{"formula": "a-(Al₀.₇₁Sc₀.₂₉)₂O₃", "xc": "ML-DFT (r2SCAN)", "remark": "a learned potential made the glass", "estimated gap with tail states [eV]": 4.17}
{"formula": "Ca2 Mo1 O5", "sg": "C2", "xc": "ML-DFT (r2SCAN)", "mean electron mass [electron masses]": 7.9}